Surrogate-model predictions

With ML-predicted r²SCAN+rVV10, we obtain for a film of Nb₃Al₂C(110) on ThS₂(011) (remark: this method failed a lab check: work of separation) a work of separation of 2.12 J/m².